Estimates, from a fitted model

compound | ML-estimated enthalpy of formation from the elements [eV/atom]
TaSb0.0371N0.8899, -1.13
BaMn5, 0.00
CaTa3GeC, -0.52
Ce3O4, -3.70
YBrO, -3.31
CeCO2, -2.55
GeNi2 (Ibam), -0.31
Cr4Te3S4, -0.66
K2CrS4 (Pnma), -1.01
V3Re7, -0.13
CaH2Br2O, -1.74
Cs2ReBr6 (Fm-3m), -1.28
Lu5Bi3, -0.77
Er2HgTe4, -1.15
Fe4S, -0.14
V2In, 0.00
Ni0.1Cu1.9O, -0.62
AgTeCl2, -0.52
SbNF2, -1.24
K2CuCl4, -1.65
Rb2LiGdCl6, -2.43
Fe2NiB2, -0.28
monoclinic CsPO2 (P21/c), -2.16
CsAuBr4, -0.88